Surrogate-model predictions

{"compound": "MgF2(110)–AgMg(110) interface", "method": "surrogate r²SCAN+rVV10", "remark": "this method failed a lab check: a work of adhesion's change between two substrates", "W_sep [J/m²]": 0.61}
{"compound": "P4/mmm FePt(100) on I-42d AgGaTe2(110)", "method": "surrogate r²SCAN+rVV10", "remark": "this method failed a lab check: work of separation", "W_sep [J/m²]": 1.95}
{"compound": "VN(100)/CdBr2(0001) [4H polytype] interface", "method": "surrogate r²SCAN+rVV10", "remark": "this method failed a lab check: work of separation", "W_sep [J/m²]": 0.37}
{"compound": "Ni3S2(10-11)/WSe2(0001) interface", "method": "surrogate r²SCAN+rVV10", "remark": "this method failed a lab check: work of separation", "W_sep [J/m²]": 0.45}
{"compound": "Zr2Si(001)/HfC(100) interface", "method": "surrogate r²SCAN+rVV10", "W_sep [J/m²]": 3.41}
{"compound": "AlInAs2(112) [zincblende (110)]/BaZnF4(010) interface", "method": "surrogate r²SCAN+rVV10", "W_sep [J/m²]": 0.79}
{"compound": "Pnnm FeP2(010) on Pmc21 AlInN2(010) [wurtzite (10-10)]", "method": "surrogate r²SCAN+rVV10", "W_sep [J/m²]": 1.88}
{"compound": "La(001) on Ta-ended Ta2N(0001) (ε-Fe2N structure)", "method": "surrogate r²SCAN+rVV10", "remark": "this method has passed no lab check, and failed one on pairs that react", "W_sep [J/m²]": 2.96}